# Learned estimates of DFT results (not first-principles results)

Calculations on the Re(0001)/1L BiOI contact with ML-r2SCAN+rVV10 with HSE06 band edges (remark: this method failed a lab check) yield an electron barrier of -0.63 eV.
With ML-r2SCAN+rVV10 with HSE06 band edges, we obtain for monolayer MoS2 on Rh(110) (remark: this method failed a lab check) an electron barrier of 0.85 eV.
Calculations on the Re(0001)/1L PdS₂ contact with ML-r2SCAN+rVV10 with HSE06 band edges (remark: this method failed a lab check) yield an electron barrier of 0.92 eV.
Calculations on the Rh(110)/1L BiOI contact with ML-r2SCAN+rVV10 with HSE06 band edges (remark: this method failed a lab check) yield an electron barrier of -0.43 eV.
Calculations on the HfTe₂/1L BiOI contact with ML-r2SCAN+rVV10 with HSE06 band edges (remark: this method failed a lab check) yield an electron barrier of 0.05 eV.
With ML-r2SCAN+rVV10 with HSE06 band edges, we obtain for the As(0001)/1L phosphorene contact (remark: this method failed a lab check) an electron barrier of 0.61 eV.
Calculations on the graphite/1L GeSe contact with ML-r2SCAN+rVV10 with HSE06 band edges (remark: this method failed a lab check) yield an electron barrier of 1.40 eV.
Calculations on monolayer InSe on NiTe2 with ML-r2SCAN+rVV10 with HSE06 band edges (remark: this method failed a lab check) yield an electron barrier of 0.55 eV.
With ML-r2SCAN+rVV10 with HSE06 band edges, we obtain for the Ga(010)/1L phosphorene contact (remark: this method failed a lab check) an electron barrier of 0.56 eV.
With ML-r2SCAN+rVV10 with HSE06 band edges, we obtain for the PdTe₂/1L MoSi₂N₄ contact (remark: this method failed a lab check) an electron barrier of 1.09 eV.
With ML-r2SCAN+rVV10 with HSE06 band edges, we obtain for the TiTe₂/1L Sb₂Te₃ contact (remark: this method failed a lab check) an electron barrier of 0.39 eV.
Calculations on the As(0001)/1L BiOI contact with ML-r2SCAN+rVV10 with HSE06 band edges (remark: this method failed a lab check) yield an electron barrier of -0.18 eV.